Estimates, from a fitted model

For each compound: ML-estimated static permittivity; ML-estimated band-gap energy [eV]; ML-estimated total thermal conductivity [W/(cm K)]; ML-estimated atomic volume Ω [Å³/atom]
Sr0.1Ba1.9TbVCe0.018O6.036 = 20 2.8 0.0219 15.84
K3P2F13 = 4.9 9.9 0.0127 14.61
Yb(AlO2)3 = 12 4.2 0.069 10.29
BiGeO3 = 21 2.7 0.0244 15.01
Ca2MgGe2O7 = 13 5.5 0.0235 13.57
ZnCl = 7.5 4.1 0.0277 24.3
tetragonal ZnBi2O4 (P4/ncc) = 23 2.5 0.0157 15.54
ErCr2S4 = 15 1.1 0.0185 18.43
K3AlO3 = 8 4.5 0.0171 17.46
ZnBi6O10 = 38 2.9 0.0113 15.79
Zr3GeAs3Br7 = 12 1.4 0.0103 28.4
Ba1.9Sr0.1Si (Pnma) = 30 0.71 0.0065 38.1
Na10Sn2MoH16O18 = 7.7 4.4 0.0212 10.62
Y6N5 = 34 1.4 0.153 15.74
Ca0.89Sr0.11MnO3 = 39 1.5 0.0291 10.51
NaI0.9Cl0.1 = 7.1 5.7 0.0118 33.0
Rb0.5K0.5NbCuO4 = 18 2.2 0.0215 14.07
LiNbNiO4 = 14 3.0 0.0264 10.56
Ba6TiHfB2O13 = 17 3.7 0.0126 15.81
BaBe2As2 = 18 0.9 0.0421 20.0
CsPO3 = 6.5 7.3 0.0153 18.75
SrSn(GeO3)3 = 9 4.6 0.0259 14.20
Bi5Pb2IO9 = 39 2.4 0.0089 19.02
Ni6Ge6O24H12 = 7.9 4.1 0.0449 9.21